Estimates, from a fitted model

Columns: ML-estimated specific resistance [μΩ-cm]; ML-estimated atomic volume [Å^3]; ML-estimated modulus of compression [GPa]; ML-estimated formation enthalpy [eV/atom]; ML-estimated total thermal conductivity [W/m·K]
Eu$_{0.96}$Sr$_{0.04}$Al$_{2}$Ge$_{2}$: 118 22.7 57 -0.54 7.0
Mn2FeB2: 96 9.04 210 -0.37 18
Ti(NiGe)$_{2}$: 56 13.84 153 -0.50 16
B2CCo2Sm: 54 11.04 182 -0.47 22
NdPNiO: 409 15.75 115 -2.08 5.2
TbSi4Ni9: 75 12.34 177 -0.58 13
Ni3Pt2S2: 86 13.84 154 -0.36 7.4
Ru2TiGa: 32.1 14.00 234 -0.66 31
NbGePd: 138 15.59 178 -0.53 8
Si$_{8}$Cu$_{11}$: 15.4 13.36 125 -0.05 49
LiAl9Fe2: 87 14.78 101 -0.22 9
SrNiGeAs2: 77 20.8 61 -0.66 11
RuCuAl$_{3}$: 30.9 14.10 149 -0.49 28